Within ML-r²SCAN+rVV10 shifted to the HSE06 gap, rhombohedral La$_6$Ce$_3$InSiGe$_2$S$_{21}$ (space group R3) is found to have a real part of the refractive index for E ∥ c at 589 nm of 2.40.
Within ML-r²SCAN shifted to the HSE06 gap, Li2PaF6 (space group P-31m) is found to have a real part of the refractive index for E ∥ c at 589 nm of 1.52.
Within ML-r²SCAN+rVV10 shifted to the HSE06 gap, rhombohedral Cs$_6$Ba$_3$Ag$_2$Te$_{13}$ (space group R$\bar{3}$m) is found to have a real part of the refractive index for E ∥ c at 589 nm of 2.91.
rhombohedral Y$_2$SnS$_4$ (space group R$\bar{3}$m) was studied in ML-r²SCAN shifted to the HSE06 gap, where its real part of the refractive index for E ∥ c at 589 nm equals 2.97.
monoclinic HgPdBr$_6$ (space group Pm) was studied in ML-r²SCAN+rVV10 shifted to the HSE06 gap, where its real part of the refractive index for E ∥ c at 589 nm equals 3.23.
Within ML-r²SCAN shifted to the HSE06 gap, trigonal Gd$_2$Mg$_2$O$_5$ (space group P$\bar{3}$m1) is found to have a real part of the refractive index for E ∥ c at 589 nm of 1.93.
La2Zr2O5Se2 (space group I4/mmm) was studied in ML-r²SCAN shifted to the HSE06 gap, where its real part of the refractive index for E ∥ c at 589 nm equals 2.40.
Within ML-r²SCAN+U shifted to the HSE06 gap, Cu3V4O12 (space group R-3) is found to have a real part of the refractive index for E ∥ c at 589 nm of 3.46.
CaTiO3 (space group P42/nmc) was studied in ML-r²SCAN shifted to the HSE06 gap, where its real part of the refractive index for E ∥ c at 589 nm equals 2.31.
Within ML-r²SCAN+U shifted to the HSE06 gap, rhombohedral Tl$_2$Tc$_6$YCl$_{18}$ (space group R$\bar{3}$) is found to have a real part of the refractive index for E ∥ c at 589 nm of 2.51.
monoclinic Ca$_3$GeO (space group C2/c) was studied in ML-r²SCAN shifted to the HSE06 gap, where its real part of the refractive index for E ∥ c at 589 nm equals 3.63.
Within ML-r²SCAN shifted to the HSE06 gap, KY(SO4)2 (space group Pnna) is found to have a real part of the refractive index for E ∥ c at 589 nm of 1.64.
Na4PaF10 (space group P4/m) was studied in ML-r²SCAN shifted to the HSE06 gap, where its real part of the refractive index for E ∥ c at 589 nm equals 1.52.
tetragonal Mg$_4$CdCu$_2$Si$_2$S$_2$ (space group I$\bar{4}$2m) was studied in ML-r²SCAN+rVV10 shifted to the HSE06 gap, where its real part of the refractive index for E ∥ c at 589 nm equals 3.80.
orthorhombic YSCl (space group Pmmn) was studied in ML-r²SCAN+rVV10 shifted to the HSE06 gap, where its real part of the refractive index for E ∥ c at 589 nm equals 2.03.
hexagonal Ag$_2$Bi$_2$Al$_2$S$_3$F$_8$ (space group P$\bar{6}$2c) was studied in ML-r²SCAN+rVV10 shifted to the HSE06 gap, where its real part of the refractive index for E ∥ c at 589 nm equals 2.07.
tetragonal K$_2$ZnSiTe$_4$ (space group I$\bar{4}$2m) was studied in ML-r²SCAN+rVV10 shifted to the HSE06 gap, where its real part of the refractive index for E ∥ c at 589 nm equals 3.10.
Within ML-r²SCAN shifted to the HSE06 gap, GeMnPoO6 (space group P312) is found to have a real part of the refractive index for E ∥ c at 589 nm of 2.92.
KMg3ZnP3 (space group Pmm2) was studied in ML-r²SCAN+rVV10 shifted to the HSE06 gap, where its real part of the refractive index for E ∥ c at 589 nm equals 2.94.
orthorhombic FeCoAlO$_4$ (space group Imma) was studied in ML-r²SCAN+U shifted to the HSE06 gap, where its real part of the refractive index for E ∥ c at 589 nm equals 2.11.
Within ML-r²SCAN+rVV10 shifted to the HSE06 gap, CdHSeBr (space group R3m) is found to have a real part of the refractive index for E ∥ c at 589 nm of 2.20.
orthorhombic CeRh$_2$O$_5$ (space group Pnma) was studied in ML-r²SCAN shifted to the HSE06 gap, where its real part of the refractive index for E ∥ c at 589 nm equals 3.90.
tetragonal Ba$_3$Hf$_2$Se$_7$ (space group I4/mmm) was studied in ML-r²SCAN shifted to the HSE06 gap, where its real part of the refractive index for E ∥ c at 589 nm equals 3.32.
Within ML-r²SCAN shifted to the HSE06 gap, rhombohedral MgZr(BO$_3$)$_2$ (space group R$\bar{3}$) is found to have a real part of the refractive index for E ∥ c at 589 nm of 1.77.